Task: estimate the ML-r2SCAN with HSE06 band edges result for the AgZn/diamond (001) interface (remark: this method failed a lab check).
Answer: electron barrier 4.60 eV

Task: estimate the ML-r2SCAN with HSE06 band edges result for Nb3Sn on Si(110), with segregated H (remark: this method failed a lab check).
Answer: electron barrier 0.34 eV

Q: What does ML-r2SCAN with HSE06 band edges give for the LaS/AlGaSb<sub>2</sub> (001) interface (remark: this method failed a lab check)?
A: The electron barrier is 0.59 eV.

Q: What does ML-r2SCAN with HSE06 band edges give for the Pd<sub>3</sub>Sn/H-terminated diamond (111) interface (remark: this method failed a lab check)?
A: The electron barrier is 4.73 eV.

Q: What does ML-r2SCAN with HSE06 band edges give for the MoNi<sub>3</sub>/4H-SiC (0001) interface (remark: this method failed a lab check)?
A: The electron barrier is 1.50 eV.

Q: What does ML-r2SCAN with HSE06 band edges give for IrSi on AlN(000-1) (remark: this method failed a lab check)?
A: The electron barrier is 2.34 eV.

Task: estimate the ML-r2SCAN with HSE06 band edges result for the TiRh<sub>3</sub>/Si (111) interface (remark: this method failed a lab check).
Answer: electron barrier 0.62 eV

Q: What does ML-r2SCAN with HSE06 band edges give for the GdSi/AlN (000-1) interface (remark: this method failed a lab check; 4f levels left out)?
A: The electron barrier is 2.77 eV.

Task: estimate the ML-r2SCAN with HSE06 band edges result for the Au<sub>3</sub>In/AlN (10-10) interface (remark: this method failed a lab check).
Answer: electron barrier 2.94 eV

Task: estimate the ML-r2SCAN with HSE06 band edges result for the CuTe/GaN (10-10) interface (remark: this method failed a lab check).
Answer: electron barrier 1.34 eV

Q: What does ML-r2SCAN with HSE06 band edges give for the Mo<sub>5</sub>Si<sub>3</sub>/AlN (0001) interface (remark: this method failed a lab check)?
A: The electron barrier is 2.44 eV.

Q: What does ML-r2SCAN with HSE06 band edges give for ZrAs on Si(111) (remark: this method failed a lab check)?
A: The electron barrier is 0.25 eV.

Q: What does ML-r2SCAN with HSE06 band edges give for the YGa<sub>2</sub>/Si (001) interface, with interfacial Al (remark: this method failed a lab check)?
A: The electron barrier is 0.28 eV.

Task: estimate the ML-r2SCAN with HSE06 band edges result for the YGa/In<sub>2</sub>AsP (001) interface (remark: this method failed a lab check).
Answer: electron barrier -0.28 eV

Task: estimate the ML-r2SCAN with HSE06 band edges result for the Hf<sub>2</sub>Si/InGaAs<sub>2</sub> (001) interface (remark: this method failed a lab check).
Answer: electron barrier -0.09 eV

Task: estimate the ML-r2SCAN with HSE06 band edges result for the TiSi<sub>2</sub>/N-terminated diamond (001) interface (remark: this method failed a lab check).
Answer: electron barrier 3.15 eV

Task: estimate the ML-r2SCAN with HSE06 band edges result for the NiZn/InP (001) interface (remark: this method failed a lab check).
Answer: electron barrier 0.32 eV

Q: What does ML-r2SCAN with HSE06 band edges give for the Er<sub>3</sub>Si<sub>5</sub>/Ga<sub>2</sub>AsSb (001) interface (remark: this method failed a lab check; 4f levels left out)?
A: The electron barrier is -0.13 eV.

Q: What does ML-r2SCAN with HSE06 band edges give for the TiSi/ZnO (000-1) interface (remark: this method failed a lab check)?
A: The electron barrier is 0.12 eV.

Q: What does ML-r2SCAN with HSE06 band edges give for the V<sub>3</sub>Pt/AlN (0001) interface (remark: this method failed a lab check)?
A: The electron barrier is 2.61 eV.

Task: estimate the ML-r2SCAN with HSE06 band edges result for the Pt<sub>3</sub>Si/AlN (000-1) interface (remark: this method failed a lab check).
Answer: electron barrier 2.71 eV

Q: What does ML-r2SCAN with HSE06 band edges give for NbB2 on Si(111), with segregated Ge (remark: this method failed a lab check)?
A: The electron barrier is 0.49 eV.

Task: estimate the ML-r2SCAN with HSE06 band edges result for Ag3In on AlSb(001) (remark: this method failed a lab check).
Answer: electron barrier 1.06 eV

Task: estimate the ML-r2SCAN with HSE06 band edges result for the LaCo<sub>5</sub>/InGaAs<sub>2</sub> (001) interface (remark: this method failed a lab check).
Answer: electron barrier -0.32 eV